# Approximate values from a learned model for possibly hypothetical materials (not simulated directly)

When a tungsten diboride (0001)/bismuth selenide (0001) junction is calculated with ML-r2SCAN+rVV10 (remark: this method failed a lab check), the work of interfacial separation is 2.5 J m-2.

We ran ML-r2SCAN+rVV10 on a scandium trialuminide (111)/ThNi2(10-11) junction (remark: this method failed a lab check) and found that its work of interfacial separation is 2.9 J m-2.

When a calcium cyanamide (01-12)/yttrium monosilicide (010) junction is calculated with ML-r2SCAN+rVV10 (remark: this method failed a lab check), the work of interfacial separation is 1.0 J m-2.

When a magnesium oxide (100)/TiAlN2(001) [rock salt (100)] junction is calculated with ML-r2SCAN+rVV10 (remark: this method failed a lab check), the work of interfacial separation is 2.1 J m-2.